A fitted model's guesses (not first-principles results).

With ML-r2SCAN+SOC, we obtain for CsBa₄AlSe₂Cl₈ in Cm, No. 8 a spin-splitting coefficient α for conduction electrons of 0.0714 eV Å. Calculations on Bi₃(S₂O₅)(SO₃)₃F in P3̄, No. 147 with ML-r2SCAN+SOC yield a spin-splitting coefficient α for conduction electrons of 0.0000 eV Å.